Formula; Space group; Case; Method; Result
K2Ca2Ge2O7; #162; (10-11) surface; ML-r2SCAN meta-GGA; γ_surf 0.9 J/m²
La2Pd4As3P; P-4m2; -; ML-r2SCAN meta-GGA; Drude plasma frequency 3.7 eV